ML estimates for materials that may not exist (not calculations).

When VSe4 (P4/mcc) is calculated with ML-r2SCAN+rVV10 (remark: without LO-TO splitting), the top zone-centre optical mode is 304 cm^-1.
We ran ML-DFT-r2SCAN on Al7NdSr6O18 (R-3) (remark: without LO-TO splitting) and found that its top zone-centre optical mode is 936 cm^-1.
We ran ML-DFT-r2SCAN on double perovskite UCaSr2O6 (remark: without LO-TO splitting) and found that its top zone-centre optical mode is 725 cm^-1.
We ran ML-r2SCAN+U on MoZnF5 (P-42m) (remark: without LO-TO splitting) and found that its top zone-centre optical mode is 599 cm^-1.
When NbScCa2N4 (Pc) is calculated with ML-DFT-r2SCAN (remark: without LO-TO splitting), the top zone-centre optical mode is 796 cm^-1.
When AcRhAs (C2/c) is calculated with ML-DFT-r2SCAN (remark: without LO-TO splitting), the top zone-centre optical mode is 232 cm^-1.
We ran ML-r2SCANh on SnIn2MgP4 (I-42m) (remark: without LO-TO splitting) and found that its top zone-centre optical mode is 365 cm^-1.
When MoCaBa2O6 (C2/m) is calculated with ML-DFT-r2SCAN (remark: without LO-TO splitting), the top zone-centre optical mode is 803 cm^-1.